Surrogate-model predictions

Compound & Case & Method & Binding energy (Fermi level at mid-gap) [eV] \\
\hline
monoclinic ZrO2 & Ba on Zr's site next to Ti on Zr's site & surrogate HSE06 & 0.68 \\